amorphous Ge–Si–S (46 at.% Ge, 39 at.% Si and 15 at.% S)
functional: an ML model of a learned potential
density: 3.87 g/cm³